# Estimates from a network trained on simulations for possibly hypothetical materials (not calculations)

ML-HSE run on Cs3K2RbTa2Po8 [I-42m] finished: estimated electronic band gap = 1.63 eV
ML-HSE run on LiSbWO6 [P42nm] finished: estimated electronic band gap = 3.53 eV